{"compound": "Br6CrK4", "space_group": "Cccm", "method": "ML-r²SCAN+U+rVV10", "hole mass (along c) [m_e]": 8.0}
{"compound": "AgBa3O", "space_group": "C2/m", "method": "ML-r²SCAN+U", "resistivity times mean free path along worst axis [×10⁻¹⁶ Ω m²]": 68}
{"compound": "CoIr2Ni2", "space_group": "C2/m", "method": "ML-r2SCAN meta-GGA", "magnetic moment [μB/atom]": 0.493}
{"compound": "F3GaIn", "space_group": "P-1", "method": "ML-r²SCAN+U+rVV10", "elastic constant (C66) [GPa]": 11.9}